Machine-learned estimates follow: all values approximate what the named method would give, and none is a calculation or measurement. Some random noise has been added.

ML-estimated r2SCAN predicts the segregation energy (dopant energy at the best interface site minus that inside the semiconductor) for Sc at an interstitial site where ScNi₂Ga (relaxed from COD 1523490) meets Si(110) (remark: an idealized interface) to be -2.41 eV.
With ML-estimated r2SCAN, the segregation energy (final minus initial energy as the dopant leaves the semiconductor interior for the best interface site) for a single Cl interstitial at the junction of TaAl₃ and Si(001) (remark: an idealized interface) is about -1.8 eV.
ML-estimated r2SCAN puts the segregation energy per atom (most stable interface position minus a position inside the semiconductor) for Hf₅Si₃ (Mn5Si3 type) on SiGe(110) with an interstitial Co atom at the interface (remark: an idealized interface) at -2.44 eV.
At the ML-estimated r2SCAN level, the best-site segregation energy for Be at a site normally held by Si sitting between the Ni₃Sb (relaxed from COD 1537947) film and the Si(001) surface (remark: an idealized interface) is about -1.5 eV.
Result for the Al_Si substitutional defect at the Si(001) face beneath a layer of NiSb (NiAs type) (remark: an idealized interface), ML-estimated r2SCAN level, interfacial segregation energy: -0.9 eV.
The ML-estimated r2SCAN functional places the dopant segregation energy for Se on the Si sublattice at the boundary between Si(110) and a film of PtGe₂ (remark: an idealized interface) at about -2.33 eV.
For a system consisting of the Li interstitial at the interface of Ni₃Sn₄ on Si(001) (remark: an idealized interface), the ML-estimated r2SCAN dopant segregation energy (positive if the dopant prefers the semiconductor interior to every interface site) is -1.01 eV.
The interfacial segregation energy that ML-estimated r2SCAN assigns to a single Ti interstitial at the plane of contact between GdSi (FeB type) and Ge(001) (remark: an idealized interface) is -2.9 eV.
Within the ML-estimated r2SCAN approximation, the interface segregation energy (referenced to the dopant inside the semiconductor, negative if the best interface site attracts it) for the Zn_Ge substitutional defect at the interface between Os (hcp) and Ge(110) (remark: an idealized interface) takes the value -1.0 eV.
The value we adopt for the ML-estimated r2SCAN segregation energy (energy change on moving the dopant from inside the semiconductor to its most stable interface site) of the B_i defect at the interface that SiGe(001) forms with Li (bcc) (remark: an idealized interface) is -3.17 eV.
The dopant segregation energy for interstitial B at the Nb/Si(110) interface (remark: an idealized interface), according to ML-estimated r2SCAN, is -3.6 eV.
For interstitial S at the Al₀.₆Ti₀.₄O₁.₇/Si(001) interface (remark: an idealized interface; a learned potential made the glass), we find the ML-estimated r2SCAN segregation energy to be -1.9 eV.
Within the ML-estimated r2SCAN approximation, the dopant segregation energy (positive if the dopant prefers the semiconductor interior to every interface site) for Sb substituting for Si sitting between the LaSn₃ film and the SiGe(110) surface (remark: an idealized interface) takes the value -1.44 eV.
Note that the ML-estimated r2SCAN bulk-to-interface transfer energy (dopant energy at the best interface site minus that in the semiconductor) for B at a site normally held by Si at the interface of NiAs₂ on Si(001) (remark: an idealized interface) is -0.5 eV.
For an interface between RhO₂ and Si(110) containing the Ga_Si substitutional defect (remark: an idealized interface), the interfacial segregation energy (energy at the preferred interface site, taking the semiconductor interior as zero) expected from ML-estimated r2SCAN is -1.09 eV.
